Surrogate-model predictions

1. zinc-blende GaP, nearest-neighbor pair of a gallium atom at an interstitial site and barium in place of one gallium atom: ML-predicted HSE06 binding energy (positive if they attract) (Fermi level at the conduction band's bottom) 0.58 eV
2. cubic diamond (C), B_C-V_C pair: ML-HSE06 complex binding energy with E_F at the valence band's top 3.79 eV
3. wurtzite GaN, Be_i-Na_i complex: ML-estimated HSE06 association energy for Be_i(+2) + Na_i(+1) → Be_i–Na_i(+3) -0.75 eV
4. monoclinic Ga2O3, S on O's site next to Si on O's site: ML-HSE06 binding energy associated with S_O(0) + Si_O(+2) → S_O–Si_O(+2) 0.65 eV
5. 3C-SiC, first-neighbour pair formed by Ag substituting for Si and the N_C substitutional defect: ML-predicted HSE06 energy lowering upon pairing, Ag_Si(-3) + N_C(+1) → Ag_Si–N_C(-2) 2.49 eV
6. h-BN, complex of the Mg-on-B substitution and the N vacancy at nearest-neighbour separation: ML-estimated HSE06 binding energy of the +1 complex 3.79 eV
7. romarchite (SnO), substitutional Mo on the Sn site in the first coordination shell of Li at a site normally held by Sn: estimated HSE06 binding energy, neutral complex from neutral partners 0.87 eV
8. hexagonal La2O3 (P-3m1), Ca on La's site next to N on O's site: estimated HSE06 binding energy in the neutral charge state 1.56 eV